Task: estimate the ML-r²SCAN result for the (11-1) facet of monoclinic Pt<sub>2</sub>LaGe<sub>2</sub> (P2<sub>1</sub>/c, monoclinic).
Answer: work function 3.84 eV

Q: What does ML-r²SCAN give for AuKH<sub>3</sub> (I4/mmm, tetragonal)?
A: The hole mass is 0.33 m_e.

Q: What does ML-r²SCAN give for In<sub>6</sub>Zn<sub>5</sub>Sc<sub>10</sub>Hf (P-4m2, tetragonal)?
A: The shear modulus is 43.3 GPa.

Task: estimate the ML-r²SCAN result for Cu2GdTlF8 (I422, No. 97).
Answer: static dielectric constant 10.3

Q: What does ML-r²SCAN give for Bi2MgO4 (C2/m)?
A: The shear modulus is 31.0 GPa.

Task: estimate the ML-r2SCAN+rVV10 with HSE06 band edges result for interstitial Ba (Ba<sub>i</sub>) in Ba<sub>4</sub>GeTe<sub>2</sub> (Ama2, orthorhombic) (remark: further charges may be stable).
Answer: transition level above valence band (+1/0) 0.91 eV

Q: What does ML-r²SCAN give for SnAgSb<sub>2</sub> (I-42d, tetragonal)?
A: The estimated band gap is 0.00 eV.

Task: estimate the ML-r²SCAN result for the (112) surface of Fe2TaMg (Immm).
Answer: adsorption energy of C by r2SCAN 1.14 eV

Q: What does ML-r²SCAN give for the (001) facet of AgNaF<sub>4</sub> (C2/c, monoclinic)?
A: The surface energy is 0.33 J/m2.

Q: What does ML-r²SCAN give for KAcTiO4 (P4/nmm) (at 300 K)?
A: The isotopically pure lattice thermal conductivity is 4.0 W/(m K).

Q: What does ML-r2SCAN+rVV10 give for Zn<sub>7</sub>Lu<sub>2</sub>P<sub>10</sub> (C222<sub>1</sub>, orthorhombic)?
A: The mean lattice thermal conductivity with one isotope of each element at 300 K by the Boltzmann equation in r2SCAN is 2.94 W/(m K).

Q: What does ML-r²SCAN give for SnTlCaK (F-43m, cubic)?
A: The electron effective mass is 0.220 m_e.

Q: What does ML-r²SCAN give for CaMg<sub>2</sub>/gallium nitride (000-1)?
A: The interface energy is 0.36 J/m².

Task: estimate the ML-r²SCAN result for amorphous Zr53La32Al15 oxide (remark: a learned potential made the glass).
Answer: static dielectric constant 22.3

Q: What does ML-r²SCAN give for Ba2Al6Si2Se5S2 (I-42d)?
A: The hole mass is 1.35 m_e.

Q: What does ML-r2SCAN+rVV10 give for a tetragonal tin (110)/fluorite calcium fluoride (111) stack, coincidence cell 2 (remark: this method failed a lab check)?
A: The work of separation is 0.26 J/m².

Task: estimate the ML-r²SCAN result for the (11-22) facet of GaTiFe<sub>2</sub> (P6<sub>3</sub>/mmc, hexagonal).
Answer: work function 4.06 eV

Q: What does an ML model of a dielectric-dependent hybrid+SOC give for SrZr0.5Ti0.5O3/AgTaO3 on Ba0.5Ca0.5HfO3(001) (remark: this method failed a lab check)?
A: The hole barrier from the first layer into the second is -0.65 eV.

Q: What does ML-r2SCAN+rVV10 give for the (131) facet of Pu<sub>2</sub>NpRb<sub>3</sub>Se<sub>6</sub> (C2/m, monoclinic) (from the bulk band edges)?
A: The ionization potential is 3.55 eV.

Task: estimate the ML-r2SCAN with HSE06's shift result for amorphous Y40Al27Si23B10 oxide (remark: a learned potential made the glass; this method failed a lab check).
Answer: estimated Tauc gap 6.15 eV

Q: What does ML-r²SCAN give for N<sub>2</sub>H<sub>7</sub>GaF<sub>4</sub> (C2/m, monoclinic)?
A: The static dielectric constant is 6.03.

Task: estimate the ML-r²SCAN result for amorphous Sr63Si37 oxide (remark: a learned potential made the glass).
Answer: formation energy -3.17 eV/atom

Task: estimate the ML-r2SCAN+rVV10 with HSE06 band edges result for Si on N's site in C4H6AgN3 (I-42d) (remark: further charges may be stable).
Answer: transition level above valence band (+1/0) 0.31 eV

Task: estimate the ML-r²SCAN result for AlGa<sub>4</sub>BeIr<sub>6</sub> (P2<sub>1</sub>, monoclinic).
Answer: formation energy -0.56 eV/atom

Q: What does ML-HSE06 give for ReCaO<sub>4</sub>Cl (C2/m, monoclinic)?
A: The estimated band gap is 4.28 eV.

Q: What does ML-r2SCAN with HSE06's shift give for amorphous Ni55La33Bi12 oxide (remark: a learned potential made the glass; this method failed a lab check)?
A: The estimated Tauc gap is 3.61 eV.

Task: estimate the ML-r²SCAN result for Ce4BTe3 (Cmmm).
Answer: bulk modulus 49.2 GPa

Task: estimate the ML-r²SCAN result for Ni3B on GaN(0001).
Answer: interface energy 1.94 J/m²

Task: estimate the ML-r²SCAN result for Ag<sub>2</sub>Zn<sub>9</sub>K<sub>4</sub>Cl<sub>16</sub>F<sub>8</sub> (C2/m, monoclinic) (at a temperature of 300 K).
Answer: isotopically pure lattice thermal conductivity 0.51 W/(m K)

Task: estimate the ML-HSE06 result for Au<sub>2</sub>Cu<sub>2</sub>O<sub>5</sub> (I4<sub>1</sub>/a, tetragonal).
Answer: estimated band gap 2.52 eV

Task: estimate the ML-r2SCAN+rVV10 with HSE06 band edges result for gallium selenide monolayer on an yttrium (0001) electrode (remark: this method failed a lab check).
Answer: electron barrier 1.60 eV

Q: What does ML-r²SCAN give for MoNa<sub>2</sub>O<sub>4</sub> (Amm2, orthorhombic) (remark: without LO-TO splitting)?
A: The highest zone-center phonon is 927 cm-1.